Approximate values from a learned model for real and hypothetical materials (not first-principles results):

Within ML-r2SCAN and r2SCAN+rVV10, BeMgS2 in Pna2_1, No. 33 is found to have an ε(0) of 7.0.
Mg3TiAs4O14 in P21 was studied in ML-r2SCAN+U and HSE06, where its ε(0) equals 8.5.
Within ML-r2SCAN+U and HSE06, Br4K2Mn in Pbam, No. 55 is found to have an ε(0) of 7.2.
Within ML-r2SCAN and r2SCAN+rVV10, Al4CdP4Se in P2_1, No. 4 is found to have an ε(0) of 9.7.
Within ML-r²SCAN, CdS4SiZn in I-4, No. 82 is found to have an ε(0) of 8.3.
Within ML-PBEsol+U, Ba3IrMgO6 in C2/c, No. 15 is found to have an ε(0) of 16.9.
CuGa3P2S2 in Pm, No. 6 was studied in ML-HSE, where its ε(0) equals 10.2.
Al5P3Se2Te in Pmm2, No. 25 was studied in ML-r²SCAN, where its ε(0) equals 9.3.
Within ML-r2SCAN and r2SCAN+rVV10, AsS4Y in P2_1/c, No. 14 is found to have an ε(0) of 9.1.
Within ML-HSE, Na4O4Se in P-1, No. 2 is found to have an ε(0) of 6.42.
Within ML-r²SCAN, Ga2O6Ra3 in R-3c, No. 167 is found to have an ε(0) of 17.1.
Within ML-r2SCAN0, K2Hf2O5 in C2/m is found to have an ε(0) of 9.8.
Within ML-r2SCAN and r2SCAN+rVV10, GeS7Tl4 in P2_1/m, No. 11 is found to have an ε(0) of 25.6.
Cs3F5Mn in I4/mcm, No. 140 was studied in ML-r2SCAN+U+rVV10 and HSE06, where its ε(0) equals 8.1.
K2MgOSe in Fm-3m, No. 225 was studied in ML-r2SCAN and r2SCAN+rVV10, where its ε(0) equals 8.5.
Within ML-r²SCAN, Bi2Cu2O2TeS in P4mm is found to have an ε(0) of 120.